Machine-learning estimates, not calculations

- zinc-blende GaAs (F-43m), Li on Ga's site next to interstitial Li: estimated HSE E$_b$ (energy cost of separating the pair) for Li$_{Ga}$′′ + Li$_{i}^{•}$ ⇌ (Li$_{Ga}$-Li$_{i}$)′ 0.97 eV
- wurtzite AlN (P63mc), Mn on Al's site next to Ti on Al's site: ML-predicted HSE E$_b$ (energy cost of separating the pair) for neutral pair from neutral constituents 2.04 eV
- orthorhombic hafnium(IV) oxide (No. 29), complex of substitutional nitrogen on the oxygen site and substitutional nitrogen on the oxygen site: ML-estimated HSE (remark: shallow levels aren't counted) (3+/4+) level relative to the valence band maximum 1.53 eV
- tetragonal zirconium(IV) silicate (No. 141), complex of substitutional tin on the zirconium site and substitutional bromine on the oxygen site: ML-predicted HSE E$_b$ (energy cost of separating the pair) for Br$_{O}^{•}$ + Sn$_{Zr}^{×}$ ⇌ (Br$_{O}$-Sn$_{Zr}$)$^{•}$ 0.34 eV
- monoclinic hafnium zirconate (No. 7), complex of a beryllium interstitial defect and substitutional nitrogen on the oxygen site, compositionally ordered alloy: ML-estimated HSE E$_b$ (energy cost of separating the pair) for neutral pair from neutral constituents 2.8 eV
- alpha-Al2O3 (R-3c), Sn on Al's site next to Ta on Al's site: ML-estimated HSE E$_b$ (energy cost of separating the pair) for n-type limit, E$_F$ = E$_c$ 0.58 eV
- cubic diamond (carbon), complex of a substitutional bismuth dopant and a substitutional aluminum dopant: ML-estimated HSE (remark: shallow levels aren't counted) (+/2+) level relative to the valence band maximum 1.24 eV
- sinoite (disilicon dinitride oxide), complex of substitutional fluorine on the nitrogen site and substitutional silver on the silicon site: ML-estimated HSE E$_b$ (energy cost of separating the pair) for Ag$_{Si}$′′ + F$_{N}^{••}$ ⇌ (Ag$_{Si}$-F$_{N}$)$^{×}$ 4.02 eV
- 3C-SiC (F-43m), Al on Si's site next to Pt on Si's site: surrogate HSE E$_b$ (energy cost of separating the pair) for Al$_{Si}$′ + Pt$_{Si}^{•}$ ⇌ (Al$_{Si}$-Pt$_{Si}$)$^{×}$ 0.51 eV
- alpha-quartz SiO2 (P3221), Hf on Si's site next to Nb on Si's site: ML-HSE E$_b$ (energy cost of separating the pair) for neutral pair from neutral constituents 0.23 eV
- wurtzite GaN (P63mc), interstitial Fe next to interstitial H: ML-estimated HSE E$_b$ (energy cost of separating the pair) for Fe$_{i}^{•}$ + H$_{i}^{•}$ ⇌ (Fe$_{i}$-H$_{i}$)$^{••}$ -0.12 eV
- cubic cadmium(II) telluride, complex of substitutional silicon on the cadmium site and substitutional gallium on the cadmium site: surrogate HSE E$_b$ (energy cost of separating the pair) for Ga$_{Cd}^{•}$ + Si$_{Cd}^{••}$ ⇌ (Ga$_{Cd}$-Si$_{Cd}$)$^{•••}$ -0.39 eV
- trigonal lanthanum sesquioxide (No. 164), C$_{i}$ diffusion, hexagonal, doubly positive: ML-estimated r²SCAN migration barrier 1.31 eV
- cubic ceric oxide, complex of substitutional zinc on the cerium site and substitutional aluminum on the cerium site: surrogate HSE E$_b$ (energy cost of separating the pair) for Al$_{Ce}^{•}$ + Zn$_{Ce}^{•}$ ⇌ (Al$_{Ce}$-Zn$_{Ce}$)$^{••}$ 1.06 eV
- cubic Y2O3 (Ia-3), Zn on Y's site next to interstitial K: surrogate HSE E$_b$ (energy cost of separating the pair) for Zn$_{Y}$′ + K$_{i}^{•}$ ⇌ (Zn$_{Y}$-K$_{i}$)$^{×}$ 0.94 eV
- tetragonal tin(II) oxide, complex of substitutional phosphorus on the oxygen site and substitutional potassium on the tin site: ML-estimated HSE E$_b$ (energy cost of separating the pair) for neutral pair from neutral constituents 0.56 eV
- elemental silicon-I, complex of a substitutional titanium dopant and a substitutional arsenic dopant: ML-predicted HSE E$_b$ (energy cost of separating the pair) for As$_{Si}^{•}$ + Ti$_{Si}^{×}$ ⇌ (As$_{Si}$-Ti$_{Si}$)$^{•}$ 0.27 eV
- m-zirconium(IV) oxide, complex of a copper interstitial defect and substitutional fluorine on the oxygen site: surrogate HSE (remark: shallow levels aren't counted) (2-/-) level relative to the valence band maximum 5.17 eV